# Properties predicted by machine learning for materials that may not exist (not simulated directly)

With ML-PBEsol, we obtain for a neutral missing oxygen atom (v_O) in BaLa₂O₄ (Cmc2₁) (O-rich) a formation energy of 6.21 eV.
Calculations on a neutral missing thallium atom (v_Tl) in Tl₈O₁₁ (Cc) (Tl-rich) with ML-r²SCAN yield a formation energy of 3.34 eV.
Calculations on a neutral missing antimony atom (v_Sb) in IrZn₂Sb (P6₃cm) (Sb-rich) with ML-r²SCAN yield a formation energy of 1.21 eV.
With ML-r²SCAN, we obtain for a neutral missing zinc atom (v_Zn) in SeIrZn₂ (Pmmn) (Zn-rich) a formation energy of 0.86 eV.